Machine-learning estimates, not calculations

| crystal | functional | remark | work of separation W_sep [J m⁻²] |
|---|---|---|---|
| Im-3m Cr(110) on P4/mbm KAlF4(001) | surrogate r2SCAN+rVV10 | this method failed a lab check: work of separation | 0.1 |